Surrogate-model predictions

Formula, Space group, Case, Theory, Result
zinc-blende GaAs, F-43m, Zn on Ga's site next to interstitial O, ML-HSE06, "association energy (neutral defects, energy cost of separating the pair) 0.03 eV"
orthorhombic Si2N2O, Cmc21, interstitial hydrogen complexed with interstitial copper, ML-estimated HSE06, "association energy (Cu_i[+] + H_i[+] ⇌ (Cu_i–H_i)[2+], energy cost of separating the pair) -0.59 eV"
β-Ga2O3, -, sulfur replacing oxygen complexed with arsenic replacing oxygen, surrogate HSE06, "association energy (As_O[0] + S_O[0] ⇌ (As_O–S_O)[0], energy cost of separating the pair) 0.39 eV"
Ge-I, -, yttrium on a lattice site complexed with gallium on a lattice site, surrogate HSE06, "association energy (Ga_Ge[−] + Y_Ge[−] ⇌ (Ga_Ge–Y_Ge)[2−], energy cost of separating the pair) -0.49 eV"
4H-SiC, -, silicon antisite on the carbon site complexed with rhenium replacing carbon, estimated HSE06, "association energy (Fermi energy at the valence band edge, energy cost of separating the pair) 0.01 eV"
zinc-blende CdTe, F-43m, Mg on Cd's site next to interstitial Na, ML-predicted HSE06, "association energy (Mg_Cd[0] + Na_i[+] ⇌ (Mg_Cd–Na_i)[+], energy cost of separating the pair) 0.04 eV"
InGaZnO4, P2/m, "La on Ga's site next to Nb on Ga's site, an ordered alloy", estimated HSE06, "association energy (La_Ga[0] + Nb_Ga[2+] ⇌ (La_Ga–Nb_Ga)[2+], energy cost of separating the pair) 0.23 eV"
monoclinic ZrO2, -, selenium replacing oxygen complexed with hafnium replacing zirconium, surrogate HSE06, "association energy (Hf_Zr[0] + Se_O[4+] ⇌ (Hf_Zr–Se_O)[4+], energy cost of separating the pair) 0.05 eV"
2H-MoS2, P63/mmc, interstitial hydrogen complexed with a sulfur antisite on the molybdenum site, ML-predicted HSE06, "association energy (S_Mo[0] + H_i[+] ⇌ (S_Mo–H_i)[+], energy cost of separating the pair) 0.82 eV"
ferroelectric orthorhombic HfO2, -, tungsten replacing hafnium complexed with tungsten replacing hafnium, surrogate HSE06, "association energy (W_Hf[−] + W_Hf[0] ⇌ (W_Hf–W_Hf)[−], energy cost of separating the pair) 0.34 eV"
α-CaF2, -, zinc replacing calcium complexed with oxygen replacing fluorine, ML-estimated HSE06, "association energy (O_F[−] + Zn_Ca[2−] ⇌ (O_F–Zn_Ca)[3−], energy cost of separating the pair) -0.48 eV"
2H-WSe2, P63/mmc, O on Se's site next to interstitial O, surrogate HSE06, "association energy (Fermi energy at the conduction band edge, energy cost of separating the pair) 0.48 eV"
C, Fd-3m, Al on C's site next to Bi on C's site, estimated HSE06, "association energy (neutral defects, energy cost of separating the pair) 3.76 eV"
α-SnO, -, tungsten replacing tin complexed with strontium replacing tin, ML-predicted HSE06, "association energy (Fermi energy at mid-gap, energy cost of separating the pair) 0.04 eV"
diamond cubic Si, Fd-3m, Pd on Si's site next to S on Si's site, ML-HSE06, "association energy (Pd_Si[0] + S_Si[2+] ⇌ (Pd_Si–S_Si)[2+], energy cost of separating the pair) 1.24 eV"
2H-AlN, -, tin replacing aluminum complexed with hafnium replacing aluminum, ML-HSE06, "association energy (Hf_Al[+] + Sn_Al[+] ⇌ (Hf_Al–Sn_Al)[2+], energy cost of separating the pair) -0.56 eV"